compound	space group	system	functional	remark	result
Zr4RuPd	Cmmm	-	ML-r2SCAN	-	reflectance at the local minimum of the reflection spectrum 54.1 %
Ga2 Ni1 Zr2	C2/m, #12	-	ML-r2SCAN	-	spin polarisation at the Fermi level 7 %
Ge3 Mg8 Ru2 Y3	I4/mmm, #139	-	ML-r2SCAN	-	rms electron group velocity at E_F 3.77 ×10⁵ m/s
Cu1 Ni1 O4 Sn1	Imma, #74	-	ML-r²SCAN+U	-	conduction-band density-of-states effective mass 2.28 m₀
tetragonal Ba3SiO5(112)/orthorhombic Cd2GeAs4(100) junction	-	-	ML-r²SCAN+rVV10	-	interface dipole -2.64 eV
Ir1 S1 Sc1	P213, #198	at 300 K	ML-r2SCAN	-	thermal-conductivity-weighted median phonon group velocity 2.25 km s⁻¹
Ba2 F8 Gd1 Tl1	I422, #97	-	ML-HSE06	-	estimated E_g (direct) 6.40 eV
Ir(111) on YTaO4(010) (M′-fergusonite structure)	-	-	ML-r²SCAN+rVV10	this method failed a lab check	work of adhesion W_ad (at most 2γ_metal) 0.81 J/m^2
AlGeSeNO5	I212121	-	ML-r2SCAN	-	bulk modulus of elasticity 69 GPa
MnFe4Co2Sb6	P4/m	-	ML-r2SCAN	-	ρ × λ (best axis) 17.4 ×10⁻¹⁶ Ω m²
B2 Pt13	P-1, #2	-	ML-r2SCAN	-	density of states at the Fermi level 0.89 per eV per atom
Ga1 K1 O2	Fd-3m, #227	-	ML-r²SCAN+SOC	-	SOC-induced valence-band spin splitting 0.00 meV